Surrogate-model predictions

ML-r²SCAN+rVV10 run on F-43m TaRuSb(110) on I4/mmm Ca4P2O(001) finished: interface separation energy = 1.4 J/m²
ML-r²SCAN+rVV10 run on cubic Fe(110)/tetragonal Bi2O2Se(101) junction (remark: this method failed a lab check: work of separation) finished: interface separation energy = 1.6 J/m²
ML-r²SCAN+rVV10 run on fcc Cu(110)/hexagonal AuSn(10-10) junction finished: interface separation energy = 2.2 J/m²
ML-r²SCAN+rVV10 run on P-4m2 AlInAs2(112) [zincblende (110)] on Pm-3m KMgH3(110) finished: interface separation energy = 1.1 J/m²
ML-r²SCAN+rVV10 run on R-3m PdCoO2(01-15) on P42/mnm IrO2(101) finished: interface separation energy = 2.1 J/m²
ML-r²SCAN+rVV10 run on hexagonal Ta2AlC(0001)/scheelite-type CaWO4(001) junction (remark: this method failed a lab check: work of separation) finished: interface separation energy = 2.1 J/m²
ML-r²SCAN+rVV10 run on YVO4(110)–Ni(001) interface (remark: this method failed a lab check: a work of adhesion's change between two substrates) finished: work of interfacial separation per unit area = 1.4 J/m²
ML-r²SCAN+rVV10 run on trigonal ZrTe2(0001)/orthorhombic K2PtS2(011) junction (remark: this method failed a lab check: work of separation) finished: interface separation energy = 0.4 J/m²
ML-r²SCAN+rVV10 run on stannite-type Ag2ZnSnS4(001)/tetragonal Cs2HgO2(001) junction finished: interface separation energy = 0.5 J/m²
ML-r²SCAN+rVV10 run on hexagonal ZnO(10-10)/t-ZrO2(101) junction finished: interface separation energy = 1.4 J/m²
ML-r²SCAN+rVV10 run on face-centered cubic Ac(110)/hexagonal Re(10-11) junction finished: interface separation energy = 2.8 J/m²
ML-r²SCAN+rVV10 run on hexagonal LiO(10-10)/trigonal SrMg2N2(0001) junction finished: interface separation energy = 1 J/m²
ML-r²SCAN+rVV10 run on hexagonal TiB2(0001)/matlockite-type CaHBr(001) junction (remark: this method failed a lab check: work of separation) finished: interface separation energy = 0.6 J/m²
ML-r²SCAN+rVV10 run on Cmcm ScGe2(010) on Fm-3m Pd(111) finished: interface separation energy = 4 J/m²
ML-r²SCAN+rVV10 run on tetragonal Y2BiO2(101)/orthorhombic As2SO6(001) junction (remark: this method failed a lab check: work of separation) finished: interface separation energy = 0.8 J/m²
ML-r²SCAN+rVV10 run on TiO2(100) [P42/mnm]/ε-ZnO2H2(010) junction finished: interface separation energy = 1.2 J/m²
ML-r²SCAN+rVV10 run on cubic RuAl(111)/cubic Laves phase YNi2(111) junction finished: interface separation energy = 3.9 J/m²
ML-r²SCAN+rVV10 run on SrO(001)–La(001) interface (remark: this method failed a lab check: a work of adhesion's change between two substrates) finished: work of interfacial separation per unit area = 1 J/m²
ML-r²SCAN+rVV10 run on tetragonal CuInS2(110)/monoclinic SrNb2O6(010) junction finished: interface separation energy = 0.5 J/m²
ML-r²SCAN+rVV10 run on D03 LaMg3(111)/hexagonal TiB2(0001) junction finished: interface separation energy = 4.1 J/m²
ML-r²SCAN+rVV10 run on D0a Cu3Al(100)/CrSi2-type NbGe2(0001) junction finished: interface separation energy = 3 J/m²
ML-r²SCAN+rVV10 run on rhombohedral MgTiO3(0001)/trigonal Pd3P2S8(0001) junction finished: interface separation energy = 0.2 J/m²
ML-r²SCAN+rVV10 run on cubic TiIr3(110)/tetragonal Ba2SnO4(001) junction (remark: this method failed a lab check: work of separation) finished: interface separation energy = 1.1 J/m²
ML-r²SCAN+rVV10 run on trigonal ThCu2P2(10-11)/cubic RbI(110) junction finished: interface separation energy = 0.5 J/m²
ML-r²SCAN+rVV10 run on cubic LaSb(100)/palmierite-type Ba3P2O8(0001) junction (remark: this method failed a lab check: work of separation) finished: interface separation energy = 0.4 J/m²
ML-r²SCAN+rVV10 run on rhombohedral Ca2AsI(0001)/chalcopyrite AgAlTe2(101) junction finished: interface separation energy = 0.2 J/m²
ML-r²SCAN+rVV10 run on cubic LaNi2(100)/β-Li3Sb(100) junction (remark: this method failed a lab check: work of separation) finished: interface separation energy = 1.6 J/m²
ML-r²SCAN+rVV10 run on Fd-3m MgCu2(100) on P41212 SiO2(001) (remark: this method failed a lab check: work of separation) finished: interface separation energy = 3 J/m²
ML-r²SCAN+rVV10 run on hexagonal Ti(10-11)/orthorhombic InGaN2(100) [wurtzite (11-20)] junction (remark: this method failed a lab check: work of separation) finished: interface separation energy = 3.9 J/m²
ML-r²SCAN+rVV10 run on Pmmn RuB2(100) on I41/amd Sn(110) finished: interface separation energy = 2.1 J/m²
ML-r²SCAN+rVV10 run on P6/mmm FeSn(10-10) on P42/mnm IrO2(100) finished: interface separation energy = 3 J/m²
ML-r²SCAN+rVV10 run on TiAl3-type NbGa3(001)/anti-K2NiF4-type Ca4Bi2O(001) junction (remark: this method failed a lab check: work of separation) finished: interface separation energy = 1 J/m²